Pd6Ni2Cr20SrBa3 (#164), (10-10) face | an ML model of the study of adsorption in HSE06+D4 (starting from r²SCAN's structures) | adsorption energy of CO by HSE06+D4: -2.28 eV
Sc2CF2 (#164), Si substituting for Sc (SiSc) | ML-HSE06 hybrid DFT (remark: further charges may be stable) | transition level above valence band (0/-1): 1.81 eV
Al (110)/TiS3 monolayer | ML-r²SCAN+rVV10 with HSE06 band edges (remark: this method failed a lab check) | electron barrier: 0.12 eV
amorphous Si28Se64Te8 | an ML model of a learned potential | density: 3.31 g/cm³
Cr8H11Cl2NPtSe (#2) | ML-r²SCAN+rVV10 | mean electron effective mass: 4.3 electron masses
Be5Cs5Br9Cl6 (#159) | ML-r²SCAN+rVV10 (remark: without LO-TO splitting) | highest zone-center phonon frequency: 707 cm⁻¹
ZnSnPdNi (#119) | ML-r2SCAN meta-GGA | plasma frequency: 6.60 eV
strontium indium sulfide (SrIn2S4) (#66) | ML-r²SCAN+rVV10 | formation energy: -1.29 eV per atom
yttrium (Y) (#194), isolated Ag impurity | ML-r2SCAN meta-GGA | heat of solution from its element: -0.04 eV
Sn6Ge3Pd9Rh2 (#166), (0001) face | ML-RPBE | adsorption energy of H by RPBE: 0.02 eV
GaN (0001)/W5Si3 interface | ML-r2SCAN meta-GGA | interface energy: 1.95 J/m²
Ga2YCa2N3 (#139) | ML-r2SCAN meta-GGA | formation energy: -1.06 eV per atom
Zn0.4375Cd0.5625Se/In0.3125Al0.6875As0.875P0.125 on InP(001) | ML-HSE06 + SOC (remark: this method failed a lab check) | electron barrier from the first layer into the second: 0.69 eV
NbCuO3 (#15) | ML-r2SCAN meta-GGA | electronic permittivity by r2SCAN: 7.21
Co2SnO4 (Imma) | ML-r²SCANh | static dielectric constant: 9.6
Mg2NF (001) (I41/amd)/InGaAs2 (100) (P-4m2) [zincblende (110)] stack, coincidence cell 2 | ML-r²SCAN+rVV10 (remark: this method failed a lab check) | work of separation: 0.58 J/m²
MnCs3H5 (#140) | ML-r2SCAN meta-GGA (remark: without LO-TO splitting) | highest zone-center phonon frequency: 1369 cm⁻¹
Ag2GaAlSe4 (I-4), C on Se's site | ML-DD-RSH-CAM (remark: further charges may be stable) | transition level above valence band (0/-1): 0.78 eV
HgNa2O2 (#139), (1 1 4) face | ML-r2SCAN meta-GGA | ionization potential: 4.42 eV
PtBeBr6 (#1) | ML-r2SCAN meta-GGA (remark: without LO-TO splitting) | highest zone-center phonon frequency: 523 cm⁻¹
Ga4ZnIr (#140) | ML-r2SCAN meta-GGA | plasma frequency: 4.58 eV
Au4Ti4C3 (#187), (11-21) face | ML-RPBE | adsorption energy of CO by RPBE: -1.37 eV
Si3Ge (210) (P-4m2) [diamond structure (310)]/ZnS (110) (F-43m) stack | ML-r²SCAN+rVV10 (remark: this method failed a lab check) | work of separation: 1.64 J/m²
amorphous Sc63Nb37 oxide | ML-r²SCAN+rVV10 (remark: a learned potential made the glass) | density: 4.32 g/cm³
AlZnPdIr (#99) | ML-r2SCAN meta-GGA | predicted band gap: 0.00 eV
YPt2 on Si(001), with segregated Ga | ML-r2SCAN meta-GGA | interface energy: 0.09 J/m²
AlxGa1−xSb (x = 0.9375)/InxAl1−xAs (x = 0.375) heterojunction (substrate: In0.6875Ga0.3125As(001)) | ML-HSE06 + SOC (remark: this method failed a lab check) | hole barrier from the first layer into the second: 0.66 eV
NiAs (10-10) (P63/mmc)/RuP2 (010) (Pnnm) stack | ML-r²SCAN+rVV10 with HSE06 band edges (remark: this method failed a lab check) | electron barrier: 0.00 eV
TaN (100)/SnS2 monolayer | ML-r²SCAN+rVV10 with HSE06 band edges (remark: this method failed a lab check) | electron barrier: 0.34 eV
Zn4Cu5Te3O18 (#15) | ML-HSE06 hybrid DFT | predicted band gap: 3.14 eV
MgSrSbF (#129), O substituting for Sb (OSb), at the chemical potential limit most favorable to the defect | ML-r²SCAN with HSE06 band edges (remark: further charges may be stable) | formation energy with Fermi level in mid gap: 1.37 eV
Ca2AuSr (#63), (0 4 1) face | ML-r2SCAN meta-GGA | work function: 2.68 eV